Machine-learning estimates, not calculations

1. cubic HfIr₃ (100)/orthorhombic Ag₂O₃ (010): estimated r²SCAN+rVV10 (remark: this method failed a lab check: work of separation) ideal work of separation (W_sep) 7.5 J m⁻²
2. Pm-3m VIr3(100) on C2/m TaAs2(20-1): estimated r²SCAN+rVV10 ideal work of separation (W_sep) 3.92 J m⁻²
3. I-42d CdSnAs2(101) on I-42d AgInSe2(101): estimated r²SCAN+rVV10 ideal work of separation (W_sep) 0.78 J m⁻²
4. C2/m TiO(201) on P-3m1 CaMg2As2(10-11): estimated r²SCAN+rVV10 (remark: this method failed a lab check: work of separation) ideal work of separation (W_sep) 1.45 J m⁻²